Machine-learning estimates, not calculations

{"formula": "Pnma PtSi(101) on Im-3m Na(110)", "xc": "ML-estimated r2SCAN+rVV10", "work of separation [J/m²]": 1.7}
{"formula": "orthorhombic CaZrO₃(100) with a cubic Li₂S(110) overlayer", "xc": "ML-estimated r2SCAN+rVV10", "work of separation [J/m²]": 1.3}
{"formula": "zircon-type HfSiO₄(100) with a tetragonal Nb₃B₂(100) overlayer", "xc": "ML-estimated r2SCAN+rVV10", "remark": "this method failed a lab check: work of separation", "work of separation [J/m²]": 2}
{"formula": "monoclinic CoGe(100) with a cubic YPt₃(110) overlayer", "xc": "ML-estimated r2SCAN+rVV10", "work of separation [J/m²]": 3.5}
{"formula": "tetragonal SrCu₂O₂(100) with a rhombohedral ZnSnF₆(011̄2) overlayer", "xc": "ML-estimated r2SCAN+rVV10", "work of separation [J/m²]": 0.7}
{"formula": "P-3m1 ZrS2(0001) on P21/c PrCuS2(001)", "xc": "ML-estimated r2SCAN+rVV10", "work of separation [J/m²]": 0.4}
{"formula": "Pnna BiNbO4(010) on Fd-3m ZnFe2O4(111)", "xc": "ML-estimated r2SCAN+rVV10", "work of separation [J/m²]": 1.2}
{"formula": "CrB-type NiB(110) with a hexagonal YB₂(101̄1) overlayer", "xc": "ML-estimated r2SCAN+rVV10", "work of separation [J/m²]": 3.2}